A machine-learned model estimated all of the following values to approximate the stated functional; they are not calculations or measurements. Some random noise has been added.

As for the Cu(111)-on-TaN-ended TaN(11-21) (ε-TaN structure) interface carrying Cl impurities at 1.3e15 cm⁻² (remark: not checked against measurements), the work of separation after relaxation with ML-r2SCAN comes out at 1.5 J/m2.
Method: ML-HSE06; property: pair binding energy; structure: a single Ni interstitial paired with one Ag atom in an interstitial position at nearest-neighbour distance in 3C-SiC (remark: all defects neutral); value: 1.77 eV.
For a system consisting of a pair of adjacent defects in diamond comprising substitutional Mn on the C site and an interstitial O atom, the ML-HSE06 pair binding energy (energy of the isolated neutral defects minus that of the neutral pair) is 2.8 eV.
Next is a defect pair in bixbyite Y2O3 with an extra Ag atom between lattice sites next to H substituting for O, where ML-HSE06 puts the binding energy (neutral pair relative to its separate neutral parts, positive if bound) at 3.14 eV.
What does ML-r2SCAN give for the segregation energy per dopant atom of an extra Cl atom between lattice sites sitting between the La5Si3 film and the Ge(001) surface (remark: an idealized interface)? -4.83 eV.
ML-r2SCAN+rVV10 | RuAl(110) bonded to WC-ended W2C(110) (ζ-Fe2N structure) with 1.1e15 atoms/cm² of Ti in between (remark: this method has passed no lab check, and failed one on pairs that react) | interfacial work of separation | 4.78 J/m2
The ML-HSE06 data give the binding energy (drop in energy from two distant neutral defects to one neutral pair) for Bi at a site normally held by Si with a single Nb interstitial as its nearest neighbour in SiGe, ordered as zinc blende (the real alloy is random) as about 0.1 eV.
Our ML-HSE06 estimate of the neutral binding energy (referenced to the two isolated neutral defects, positive if pairing is favoured) for the Al interstitial next to Ta at an interstitial site in Si (Fd-3m) is 1.23 eV.
ML-HSE06 | As at a site normally held by Hf and the Hf monovacancy on neighbouring sites in monoclinic HfO2 | neutral-pair binding energy | 3.91 eV
The ML-HSE06 stepwise interstitial binding energy for the Zr interstitial added to the N4V complex in Ge (Fd-3m) (remark: all defects neutral) is 3.27 eV.
Property: relaxed separation work; system: TiAl(101) bonded to olivine-type BeAl2O4(101) with 7.1e14 Zr atoms per square centimetre in between (remark: not checked against measurements); ML-r2SCAN value: 2.1 J/m².
Result for a single Sc interstitial paired with one C atom in place of a host O atom at nearest-neighbour distance in SrTiO3 (I4/mcm), ML-HSE06 level, neutral complex binding energy: about 3.31 eV.
What does ML-HSE06 give for the pair binding energy of a single P atom replacing As directly beside one Pd atom in an interstitial position in AlAs (remark: all defects neutral)? 0.43 eV.
According to ML-HSE06, the association energy (energy released on pairing, with all species neutral) for a single Se atom replacing Sb and the P-on-Sb substitution on neighbouring sites in zinc-blende GaSb equals 0.24 eV.
The entry for Cu at an interstitial site at the Si(110) face beneath a layer of Nb3Sn (remark: an idealized interface) records the ML-r2SCAN interface segregation energy (referenced to the dopant inside the semiconductor, negative if the best interface site attracts it) as -1.5 eV.
Applied to an interface between RhGe (MnP type) and Ge(001) containing P at a site normally held by Ge (remark: an idealized interface), ML-r2SCAN gives the interface segregation energy as about -1.42 eV.
